# Surrogate-model predictions

Calculations on the (110) surface of Nb2ZnGa2O9 [P213] with ML-DFT (r2SCAN) yield an ionization energy of 7.50 eV. With ML-r2SCAN+rVV10, we obtain for a (0001)-oriented surface of RbNa2Cu3P2 [R-3m] an ionization energy of 1.88 eV.